Rough figures, taken from calculations and perturbed at random

beta-Ga2O3 in C2/m, Ca on Ga's site next to Li on Ga's site
functional: approximate HSE
remark: the host may rearrange around Ca_Ga–Li_Ga(+1)
(0/+) thermodynamic transition level above the valence band edge: 0.35 eV

cubic yttria, Hf_Y-V_O pair
functional: approximate HSE
binding energy ((Hf_Y–V_O)⁻ formed from Hf_Y⁰ + V_O⁻, energy released on pairing): 0.22 eV